Surrogate-model predictions

{"compound": "4H-SiC", "space_group": "P63mc", "system": "S on Si's site next to Ti on C's site", "method": "ML-estimated HSE", "remark": "shallow levels aren't counted", "charge-state transition level (0/-) referenced to the VBM [eV]": 2.87}
{"compound": "sapphire (Al2O3)", "system": "Be in an interstitial position adjacent to an Y atom occupying an Al lattice site", "method": "ML-predicted HSE", "remark": "shallow levels aren't counted", "charge-state transition level (2+/0) referenced to the VBM [eV]": 5.77}
{"compound": "alpha-quartz SiO2", "system": "K atom occupying a Si lattice site adjacent to an Al atom occupying a Si lattice site", "method": "surrogate HSE", "remark": "shallow levels aren't counted", "charge-state transition level (0/-) referenced to the VBM [eV]": 2.34}
{"compound": "o-HfO2", "space_group": "No. 29", "system": "Si atom occupying an O lattice site adjacent to an I atom occupying an O lattice site", "method": "ML-estimated HSE", "remark": "shallow levels aren't counted", "charge-state transition level (7+/5+) referenced to the VBM [eV]": 2.05}
{"compound": "ordered Hf0.5Zr0.5O2", "space_group": "No. 7", "system": "N in an interstitial position adjacent to a Mn atom occupying a Zr lattice site, modeled as an ordered alloy", "method": "ML-estimated HSE", "remark": "shallow levels aren't counted", "charge-state transition level (-/2-) referenced to the VBM [eV]": 3}
{"compound": "monoclinic ZrO2", "system": "Ti atom occupying a Zr lattice site adjacent to a Ba atom occupying a Zr lattice site", "method": "estimated HSE", "remark": "shallow levels aren't counted", "charge-state transition level (2-/3-) referenced to the VBM [eV]": 4.38}